| formula | symmetry | method | electron Fröhlich parameter α$_e$ |
|---|---|---|---|
| As$_3$BaCs | C2/m | ML-r2SCAN+rVV10 and r2SCAN | 1.7 |
| ordered Bi$_2$Te$_{1.5}$S$_{1.5}$ | R3m | ML-r2SCAN+rVV10 and r2SCAN | 0.5 |